Estimates, from a fitted model

For each compound: ML-estimated bulk modulus B [GPa]; ML-estimated thermal conductivity [W/(m K)]; ML-estimated Debye temperature [kelvin]; ML-estimated indentation hardness [GPa]; ML-estimated elastic modulus [GPa]
HAu: 59 10.5 160 1.37 45.8
HfFeGa: 142 8.5 338 8.9 190
In$_{3}$Os$_{2}$: 149 10.5 261 5.1 166
NiH$_{2}$TeO$_{5}$: 92 4.28 460 4.50 126
Zr$_{2.86}$N$_{3.34}$O$_{0.66}$: 221 6.3 561 19.6 294
Tm$_{6}$Al$_{23}$: 80 30.6 369 3.21 109
Ni0.06Ti0.94: 105 8.5 314 2.74 81
BaSbBrO$_{2}$ (I4/mmm, no. 139): 38.7 1.24 204 1.82 49.0
Co$_{4}$Mg$_{13}$Tb$_{3}$: 56 9.3 326 3.13 78
SrMgC$_{2}$O$_{6}$: 83 3.14 492 3.76 102
HoIrO3: 211 5.5 361 12.6 203
Ga3Sb7 (Im-3m): 48.6 7.1 234 3.05 77
Nb0.9Rh0.1 (Im-3m): 192 29.6 297 3.91 142
EuPd2.7Cu0.3B0.32: 123 16.9 225 3.61 109
Hg$_{4}$Br$_{3}$Cl$_{5}$: 15.1 0.485 108 0.307 16.6
CaBa$_{2}$Si$_{2}$O$_{7}$: 89 1.78 415 5.8 105
Sc4Ti3C6: 177 21.3 741 16.1 295
S$_{2}$GeO$_{4}$: 23.0 3.37 303 3.49 46.2
In$_{4}$GeC$_{4}$: 97 7.8 325 6.2 134
GdLi$_{2}$S$_{4}$: 43.9 1.51 303 2.43 59
PIr$_{6}$: 336 21.9 309 7.3 328
YbPt$_{2.95}$Co$_{0.05}$Si$_{0.48}$: 198 12.5 220 5.4 175
NaCdSb: 30.8 1.12 179 1.17 34.0
Al$_{0.792}$Ga$_{0.008}$Co$_{6.32}$W$_{0.88}$: 209 20.4 454 4.82 266
Y$_{3}$K$_{4}$Si$_{4}$As$_{3}$O$_{22}$: 78 2.01 467 5.9 111
NaLaGe$_{2}$O$_{6}$: 90 2.24 415 6.2 110
ReO (rhenium monoxide): 286 36.2 400 12.6 297
Cd$_{3}$Nd$_{2}$Si$_{3}$O$_{12}$: 122 2.24 411 6.9 129
ZrRe$_{2}$O$_{8}$: 66 4.93 291 5.2 76
InTiZrS: 111 14.3 327 3.47 144
Dy$_{2}$Ru$_{2}$O$_{7}$ (dysprosium ruthenate): 199 3.86 468 14.6 222
Cr3N (P6322): 223 8.8 595 12.2 312